Crystal	Theory	Remark	Young's contact angle [deg]
VSi-terminated V3Si (001) (A15 structure)–Cd (0001) interface	ML-r2SCAN+rVV10	this method failed a lab check	0
MoN-terminated MoN (11−20) (δ-MoN structure)–Ir (001) interface	ML-r2SCAN+rVV10	this method failed a lab check	70
NiAl(110) on Sr-ended SrSnO3(010) (orthorhombic perovskite structure)	ML-r2SCAN+rVV10	this method failed a lab check	119
LiCl (001) (rock salt structure)–Pb (111) interface	ML-r2SCAN+rVV10	this method failed a lab check	117
Pb-terminated PbTiO3 (100) (tetragonal perovskite structure)–Ga (010) interface	ML-r2SCAN+rVV10	this method failed a lab check	124
TiN(001) on MgWO4(−111) (wolframite structure)	ML-r2SCAN+rVV10	this method failed a lab check	115
LaB6 (111) (calcium hexaboride structure)–Os (0001) interface	ML-r2SCAN+rVV10	this method failed a lab check	102
MoC (10−10) (tungsten carbide structure)–TiAl (101) interface	ML-r2SCAN+rVV10	this method failed a lab check	0
Pb(001) on MgWO4(010) (wolframite structure)	ML-r2SCAN+rVV10	this method failed a lab check	106
SnO2 (101) (rutile structure)–NiAl (110) interface	ML-r2SCAN+rVV10	this method failed a lab check	82
Ti-terminated Ti5Si3 (0001) (Mn5Si3 structure)–NiAl (110) interface	ML-r2SCAN+rVV10	this method failed a lab check	58
MoSi-terminated Mo3Si (001) (A15 structure)–Sn (100) interface	ML-r2SCAN+rVV10	this method failed a lab check	0
BaO-terminated BaSnO3 (001) (cubic perovskite structure)–Tl (0001) interface	ML-r2SCAN+rVV10	this method failed a lab check	75
Nb2C (0001) (anti-CdI2 structure)–Pt (111) interface	ML-r2SCAN+rVV10	this method failed a lab check	0
HfO2 (100) (polar orthorhombic hafnia structure)–Re (0001) interface	ML-r2SCAN+rVV10	this method failed a lab check	117
Ta2O5 (111) (B-type pentoxide structure)–Li (110) interface	ML-r2SCAN+rVV10	this method failed a lab check	1
Ta-terminated Ta2AlC (0001) (211 MAX structure)–Pt (001) interface	ML-r2SCAN+rVV10	this method failed a lab check	0
VB (111) (CrB structure)–Sc (0001) interface	ML-r2SCAN+rVV10	this method failed a lab check	0
La(001) on TiO2-ended BaTiO3(001) (cubic perovskite structure)	ML-r2SCAN+rVV10	this method failed a lab check	2
Ir(111) on MgWO4(−111) (wolframite structure)	ML-r2SCAN+rVV10	this method failed a lab check	130
TiO2 (101) (anatase structure)–Ti (0001) interface	ML-r2SCAN+rVV10	this method failed a lab check	77
Ni(111) on CaTiO3(100) (orthorhombic perovskite structure)	ML-r2SCAN+rVV10	this method failed a lab check	119
LaInO3 (100) (orthorhombic perovskite structure)–Cu (111) interface	ML-r2SCAN+rVV10	this method failed a lab check	105
HfSi2 (111) (C49 structure)–Cd (0001) interface	ML-r2SCAN+rVV10	this method failed a lab check	0